Machine-learning estimates, not calculations

{"compound": "diamond-cubic elemental silicon", "system": "diffusion of Si-site Ta via Si vacancies, q=+2", "method": "estimated DFT (r2SCAN)", "migration barrier [eV]": 2.24}
{"compound": "4H-carborundum", "system": "pair made of a Si self-interstitial and the vanadium interstitial", "method": "ML-estimated hybrid DFT (HSE06)", "remark": "shallow levels aren't counted", "(2+/+) charge transition level above the VBM [eV]": 1.22}
{"compound": "wurtzite ZnO", "space_group": "P63mc", "system": "Li on Zn's site next to interstitial K", "method": "ML-hybrid DFT (HSE06)", "pair binding energy (energy cost of separating the pair) for neutral pair from neutral constituents [eV]": 3.25}
{"compound": "alpha-Al2O3", "space_group": "R-3c", "system": "Ge on Al's site next to In on Al's site", "method": "estimated hybrid DFT (HSE06)", "pair binding energy (energy cost of separating the pair) for Ge_Al• + In_Al× → (Ge_Al–In_Al)• [eV]": 0.06}
{"compound": "InP", "space_group": "F-43m", "system": "Pt migration by the interstitial mechanism, zinc-blende, charge 0", "method": "ML-estimated DFT (r2SCAN)", "migration barrier [eV]": 0.75}
{"compound": "β-gallia", "space_group": "C2/m", "system": "C_O-Beᵢ pair", "method": "estimated hybrid DFT (HSE06)", "remark": "shallow levels aren't counted", "(6+/2+) charge transition level above the VBM [eV]": 1.73}
{"compound": "cuprite dicopper oxide", "system": "interstitial Cr diffusion, q=+3", "method": "estimated DFT (r2SCAN)", "migration barrier [eV]": 0.83}
{"compound": "monoclinic zirconium oxide", "space_group": "P2₁/c", "system": "Ta_Zr-Ti_Zr pair", "method": "ML-hybrid DFT (HSE06)", "pair binding energy (energy cost of separating the pair) for Ta_Zr• + Ti_Zr× → (Ta_Zr–Ti_Zr)• [eV]": 0.08}